A fitted model's guesses:

ML-HSE06+SOC run on interface of GaSb₀.₆₂₅As₀.₃₇₅ with Al₀.₁₈₇₅In₀.₈₁₂₅As, coherently strained to (001)-oriented In₀.₀₆₂₅Ga₀.₉₃₇₅As (remark: this method failed a lab check) finished: valence band lineup (first layer measured from the second layer) = 0.60 eV